ML estimates for materials that may not exist (not first-principles results).

| compound | space group | case | functional | surface energy per unit area [J m⁻²] |
|---|---|---|---|---|
| (11-1)-oriented LuSi2GaS4 surface | Cm, No. 8 | - | ML-DFT (r2SCAN) | 0.38 |
| Cd2GaInO4 | I-4 | (110) surface | ML-r2SCAN+rVV10 | 0.74 |